Estimated by a model fitted to DFT

| Compound | Space group | Case | Method | Remark | Result |
|---|---|---|---|---|---|
| anatase TiO2 | I41/amd | Be on Ti's site next to W on Ti's site | ML-predicted HSE06 | shallow levels aren't counted | (0/-1) charge transition level above the VBM 3.47 eV |
| baddeleyite-type HfO<sub>2</sub> | - | substitutional Na impurity at the Hf site paired with interstitial Li | ML-estimated HSE06 | shallow levels aren't counted | (0/-2) charge transition level above the VBM 1.34 eV |